Formula; Space group; Case; Method; Result
Mg-Cu-Ag compound Mg2CuAg; P4/mmm, no. 123; (112) surface; ML-RPBE; RPBE ΔE_ads(*H) -0.11 eV
Ta-Co-Au compound Ta2Co2Au; P4/mbm, no. 127; (111) surface; an ML model of the study of adsorption in HSE06+D4 (starting from r²SCAN's structures); adsorption energy ΔE_H calculated with HSE06+D4 -1.10 eV